Learned estimates of DFT results (not calculations):

## orthorhombic Mg₅Zn₂Pd₄Pt₄Rh₅ in Imm2, #44
ML-r2SCAN meta-GGA results
unscreened plasma energy of free electrons: 4.08 eV

## hexagonal CoP in P6₃/mmc, #194
ML-r2SCAN meta-GGA results
unscreened plasma energy of free electrons: 4.89 eV

## hexagonal Mg₈Al₃Zn₉Si₁₂ in P6₃/mmc, #194
ML-r2SCAN meta-GGA results
unscreened plasma energy of free electrons: 3.06 eV

## cubic Ir₆Sn₂B in Fm3̄m, #225
ML-r2SCAN meta-GGA results
unscreened plasma energy of free electrons: 3.51 eV

## cubic Ca₄RhSi₁₂ in Im3̄m, #229
ML-r2SCAN meta-GGA results
unscreened plasma energy of free electrons: 3.36 eV

## orthorhombic U₆Ni₂Au in Immm, #71
ML-r2SCAN meta-GGA results
unscreened plasma energy of free electrons: 1.77 eV

## orthorhombic Mg₆InSn₂ in Immm, #71
ML-r2SCAN meta-GGA results
unscreened plasma energy of free electrons: 4.75 eV

## tetragonal LaMgAgGe in P4/mmm, #123
ML-r2SCAN meta-GGA results
unscreened plasma energy of free electrons: 4.01 eV

## tetragonal Y₂In₃Si₃Pd₁₀Pt₃ in P4̄m2, #115
ML-r2SCAN meta-GGA results
unscreened plasma energy of free electrons: 3.51 eV

## ScPd2Ge3 in C2/m
ML-r2SCAN meta-GGA results
unscreened plasma energy of free electrons: 3.71 eV

## SrRhScSn in P4/nmm
ML-r2SCAN meta-GGA results
unscreened plasma energy of free electrons: 2.63 eV

## tetragonal Ca₂Pt₃InSn₄ in P4̄m2, #115
ML-r2SCAN meta-GGA results
unscreened plasma energy of free electrons: 4.96 eV

## monoclinic NaCaPd₂Si in C2, #5
ML-r2SCAN meta-GGA results
unscreened plasma energy of free electrons: 2.86 eV

## monoclinic Sr₃Ga₄Pd₂ in C2/m, #12
ML-r2SCAN meta-GGA results
unscreened plasma energy of free electrons: 3.68 eV

## tetragonal Cu₂Au₂Bi in P4/mbm, #127
ML-r2SCAN meta-GGA results
unscreened plasma energy of free electrons: 6.37 eV

## hexagonal ScIr₆P₄ in P6̄m2, #187
ML-r2SCAN meta-GGA results
unscreened plasma energy of free electrons: 2.57 eV